Machine-learning estimates, not calculations

[ML-predicted HSE06] ZnTe (space group F-43m), La on Zn's site next to interstitial Cu: binding energy Eb for La_Zn (q = +1) + Cu_i (q = +1) ⇌ (La_Zn–Cu_i) (q = +2) (energy released on pairing) = -0.13 eV
[ML-estimated HSE06] wurtzite GaN (space group P63mc, #186), pair made of a substitutional Ge impurity at the Ga site and a substitutional Ca impurity at the Ga site: binding energy Eb for neutral defects (energy released on pairing) = 3.27 eV
[surrogate HSE06] wurtzite OZn, pair made of F at an interstitial site and a substitutional C impurity at the O site: binding energy Eb for C_O (q = 0) + F_i (q = -1) ⇌ (C_O–F_i) (q = -1) (energy released on pairing) = 0.53 eV
[estimated HSE06] zinc-blende Si0.5Ge0.5, pair made of a vacant Si site and a substitutional Co impurity at the Ge site, an ordered alloy: binding energy Eb for Co_Ge (q = -1) + Vac_Si (q = -1) ⇌ (Co_Ge–Vac_Si) (q = -2) (energy released on pairing) = 1.33 eV
[ML-estimated HSE06] HfO2 (space group Pca21), C on Hf's site next to interstitial Mn: binding energy Eb for C_Hf (q = -3) + Mn_i (q = -1) ⇌ (C_Hf–Mn_i) (q = -4) (energy released on pairing) = 2.4 eV
[ML-HSE06] h-BN (space group P63/mmc), La on B's site next to P on B's site: binding energy Eb for La_B (q = 0) + P_B (q = 0) ⇌ (La_B–P_B) (q = 0) (energy released on pairing) = 1 eV
[surrogate HSE06] low quartz (O2Si), pair made of a substitutional Zr impurity at the Si site and a substitutional Ga impurity at the O site: binding energy Eb for Ga_O (q = 0) + Zr_Si (q = 0) ⇌ (Ga_O–Zr_Si) (q = 0) (energy released on pairing) = 0.75 eV
[ML-HSE06] hexagonal La2O3 (space group P-3m1, #164), pair made of Cl at an interstitial site and a substitutional C impurity at the O site: binding energy Eb for neutral defects (energy released on pairing) = 1.86 eV
[ML-estimated HSE06] zinc-blende GaAs (space group F-43m), Ag on Ga's site next to Mg on Ga's site: binding energy Eb for neutral defects (energy released on pairing) = 0.19 eV
[ML-HSE06] monoclinic O2Zr (space group P21/c, #14), pair made of F at an interstitial site and a vacant O site: binding energy Eb for Vac_O (q = +2) + F_i (q = -1) ⇌ (Vac_O–F_i) (q = +1) (energy released on pairing) = 1.62 eV
[estimated HSE06] diamond-cubic Ge (space group Fd-3m), B on Ge's site next to interstitial C: binding energy Eb for B_Ge (q = -1) + C_i (q = 0) ⇌ (B_Ge–C_i) (q = -1) (energy released on pairing) = 0.95 eV
[ML-HSE06] tungstenite (S2W) (space group P63/mmc, #194), pair made of a vacant W site and a substitutional B impurity at the W site: binding energy Eb for B_W (q = -1) + Vac_W (q = 0) ⇌ (B_W–Vac_W) (q = -1) (energy released on pairing) = 1.07 eV